formula; space group; theory; remark; result
Y2Cr2O7; Pmna; ML-r2SCAN+U; -; effective mass of holes 4.0 m_0
Fd-3m C(110) on P63/mmc Ru(0001); -; ML-r2SCAN+rVV10; this method failed a lab check; work of separation per unit area 5.41 J/m2
melt-quenched amorphous Ge26Sb8Te47Se19; -; ML-r2SCAN+D3; a learned potential made the glass; per-atom formation energy -0.01 eV/atom
Pd(111)/Sr-terminated SrHfO3(010); -; ML-r2SCAN+rVV10 with HSE06 band edges; -; φ_Bn 3.20 eV